Learned estimates of DFT results for materials that may not exist.

ML-r²SCAN+rVV10 run on amorphous Ta51Cr36Si13 oxide (remark: a learned potential made the glass) finished: elastic modulus = 71 GPa
ML-r²SCAN+rVV10 run on a-(ZnO)0.565(MgO)0.228(In2O3)0.087(WO3)0.12 (remark: a learned potential made the glass) finished: elastic modulus = 95 GPa
ML-r²SCAN+rVV10 run on a-In14Si7Se79 (remark: a learned potential made the glass) finished: elastic modulus = 17.8 GPa
ML-r²SCAN+rVV10 run on a-Si0.68Ca0.32O0.458N0.815 (remark: a learned potential made the glass) finished: elastic modulus = 134 GPa
ML-r²SCAN+rVV10 run on a-Ge20Si4Te24S52 (remark: a learned potential made the glass) finished: elastic modulus = 15.3 GPa
ML-r²SCAN+rVV10 run on a-(MgO)0.54(ZrO2)0.26(ZnO)0.2 (remark: a learned potential made the glass) finished: elastic modulus = 123 GPa
ML-r²SCAN+rVV10 run on amorphous Ta63Zn37 oxide (remark: a learned potential made the glass) finished: elastic modulus = 93 GPa
ML-r²SCAN+rVV10 run on a-(Al2O3)0.69(Lu2O3)0.31 (remark: a learned potential made the glass) finished: elastic modulus = 133 GPa
ML-r²SCAN+rVV10 run on amorphous As23Ta37Te40 (remark: a learned potential made the glass) finished: elastic modulus = 46.9 GPa
ML-r²SCAN+rVV10 run on a-(Bi2O3)0.558(PbO)0.333(Ta2O5)0.108 (remark: a learned potential made the glass) finished: elastic modulus = 39.7 GPa
ML-r²SCAN+rVV10 run on a-Ta0.81Al0.19O1.887N0.282 (remark: a learned potential made the glass) finished: elastic modulus = 110 GPa
ML-DFT-r2SCAN run on amorphous Fe63B16Ta13C8 (remark: a learned potential made the glass; the modulus is about 15% above a fully relaxed glass's) finished: elastic modulus = 178 GPa
ML-r²SCAN+rVV10 run on a-(SiO2)0.649(Al2O3)0.209(Y2O3)0.142 (remark: a learned potential made the glass) finished: elastic modulus = 92 GPa
ML-DFT-r2SCAN run on amorphous Fe47Ga21B32 (remark: a learned potential made the glass; the modulus is about 15% above a fully relaxed glass's) finished: elastic modulus = 164 GPa
ML-r²SCAN+rVV10 run on a-(ZrO2)0.785(Al2O3)0.105(TiO2)0.11 (remark: a learned potential made the glass) finished: elastic modulus = 141 GPa
ML-r²SCAN+rVV10 run on a-Sc63B14H23 (2.443 g/cm3) (remark: a learned potential made the glass) finished: elastic modulus = 90 GPa